A fitted model's guesses for real and hypothetical materials (not calculations)

Calculations on Sn2CuPdLa in #11 with ML-DFT-r2SCAN yield a plasma frequency of 4.9 eV.